{"compound": "Ni(001)–Mo-terminated rhombohedral MoB2-type MoB2(0001) interface", "method": "ML-r²SCAN+rVV10", "remark": "this method failed a lab check", "metal–substrate work of adhesion W_a (not exceeding 2σ_metal) [J m-2]": 5.3}
{"compound": "La4Mg2SnO12", "space_group": "Cm", "system": "at 300 K", "method": "ML-r2SCAN", "% of heat-carrying phonon scattering from 4ph processes": 10.4}
{"compound": "Np3Si(PO4)6", "space_group": "R3", "method": "ML-r²SCAN shifted to the HSE06 gap", "n(0)": 1.69}
{"compound": "Ce3PuO4Cl4", "space_group": "P4mm, No. 99", "method": "ML-r²SCAN+U", "energy separation to the next conduction band of the same spin [eV]": 0.06}
{"compound": "ScCu2Si2", "space_group": "I4/mmm, No. 139", "method": "ML-r2SCAN", "vib. free energy (100 K) [meV per atom]": 41.4}
{"compound": "Er4Fe24Cu3BiN14", "space_group": "R-3m", "method": "ML-r2SCAN", "universal anisotropy index A^U": 0.152}
{"compound": "RuRh3Ti2", "space_group": "P4/mmm, No. 123", "method": "ML-r2SCAN", "interband contribution to ε_2 at 1.5 eV": 37.2}
{"compound": "Cs3WO3N", "space_group": "Pmn21, No. 31", "method": "ML-r²SCAN shifted to the HSE06 gap", "ideal solar cell efficiency for a 0.5 μm thick absorber with direct absorption only [%]": 0.0}
{"compound": "PrGdNiSb2Pd", "space_group": "P21, No. 4", "method": "ML-r2SCAN", "longitudinal elastic wave velocity (v_l) [km/s]": 4.13}
{"compound": "Zr4CoOs7Pd18W2", "space_group": "R3m", "method": "ML-r2SCAN", "largest on-site spin moment (sphere-integrated) [Bohr magnetons]": 2.16}
{"compound": "TiCo6PdRh2", "space_group": "P-62m", "method": "ML-r2SCAN", "modulus of elasticity [GPa]": 211}
{"compound": "amorphous Ta75Cu20Ti5", "method": "ML-r2SCAN", "remark": "a learned potential made the glass", "mean coordination number ⟨r⟩": 12.6}
{"compound": "In2NiO4", "space_group": "Imma, No. 74", "method": "ML-r²SCAN+U", "frequency of the uppermost LO branch as q → 0 [cm^-1]": 641}
{"compound": "Sc4Zn6GaCu6Ni2", "space_group": "Immm, No. 71", "method": "ML-r2SCAN", "absorptive part ε_2 of the complex permittivity for 633 nm light": 14.6}
{"compound": "ZrSe3(001)/cubic CdSe(110)", "method": "ML-r²SCAN+rVV10 with HSE06 band edges", "CBO (film relative to the substrate) [eV]": -0.24}
{"compound": "KCr5Se8", "space_group": "C2/m, No. 12", "method": "ML-r2SCAN", "mass per unit volume [g/cc]": 5.03}
{"compound": "Ag2HgSiTe4", "space_group": "I-42m, No. 121", "system": "300 K", "method": "ML-r²SCAN+rVV10", "heat-capacity-weighted relative anharmonic linewidth (% of phonon frequency)": 7.06}
{"compound": "Yb3Ni", "space_group": "Pnma, No. 62", "method": "ML-r2SCAN", "33 component of the elastic stiffness tensor in Voigt notation [GPa]": 54}
{"compound": "BiSc2IrS8", "space_group": "Cmmm, No. 65", "system": "(201)-oriented surface", "method": "ML-r2SCAN", "estimated E_gap at the surface [eV]": 0.26}
{"compound": "ZrPtNb4", "space_group": "P2/m, No. 10", "method": "ML-r2SCAN", "interband contribution to ε_2 at 0.5 eV": 114}
{"compound": "Ba2Sr2Cu3F16", "space_group": "R3, No. 146", "method": "ML-r2SCAN", "energy separation to the next conduction band of the same spin [eV]": 0.06}
{"compound": "P4Au5In", "space_group": "P4/mmm, No. 123", "method": "ML-r2SCAN", "volume-normalized absorption cross section of a small nanosphere in water (700–1350 nm) [μm²/μm³]": 5.64}
{"compound": "Ga3Fe5Co8GeC2", "space_group": "P4mm", "method": "ML-r2SCAN", "Poisson's ratio": 0.293}
{"compound": "Th3Bi4", "space_group": "I-43d, No. 220", "method": "ML-r²SCAN+rVV10 and r²SCAN", "max. longitudinal piezo voltage constant g [mV m/N]": 16}
{"compound": "Zr4InTa2Bi", "space_group": "P-6m2, No. 187", "method": "ML-r2SCAN", "interband contribution to ε_2 at 1.25 eV": 28.5}
{"compound": "R-3m PtCoO2(0001) on P63/mmc Al5C3N(0001)", "method": "ML-r²SCAN+rVV10", "dipole potential step across the interface [eV]": 2.07}
{"compound": "LaY2Nb3N6O3", "space_group": "C2, No. 5", "method": "ML-r²SCAN with spin–orbit coupling", "r2SCAN+SOC band gap [eV]": 1.29}
{"compound": "BeMo3F20", "space_group": "P21/c, No. 14", "method": "ML-r²SCAN+U+rVV10", "mass per unit volume [g/cc]": 3.47}
{"compound": "ZnTe(100)/Lu2SiO5(11-1)", "method": "ML-r²SCAN+rVV10 with HSE06 band edges", "CBO (film relative to the substrate) [eV]": -1.20}
{"compound": "ScSb(100)/Ba2OTe(001) interface", "method": "ML-r²SCAN+rVV10 with HSE06 band edges", "remark": "this method failed a lab check", "hole injection barrier [eV]": 1.37}
{"compound": "MgIrPt", "space_group": "P6222, No. 180", "method": "ML-r2SCAN", "density of states at the Fermi energy including spin-orbit interaction [per eV per atom]": 0.514}
{"compound": "Ta8Nb3V9Si12", "space_group": "I4cm, No. 108", "method": "ML-r2SCAN", "interband contribution to ε_2 at 3 eV": 16.8}